Sr(NO3)2 (Pa-3), C on O's site | ML-DD-RSH-CAM (remark: further charges may be stable) | (1-/0) charge transition level above the VBM 6.24 eV
Cs5Nb2S4Cl9 (#71), O dopant on a Cl site (OCl) | ML-HSE06 hybrid DFT (remark: further charges may be stable) | (1-/0) charge transition level above the VBM 1.12 eV
SrCl2F8 (I422), F on Sr's site | ML-r²SCAN+rVV10 with HSE06 band edges (remark: further charges may be stable) | (1-/0) charge transition level above the VBM 2.34 eV
Zn2GaO2N (#36), Si dopant on a N site (SiN) | ML-r²SCAN with HSE06 band edges (remark: further charges may be stable) | (1-/0) charge transition level above the VBM 2.40 eV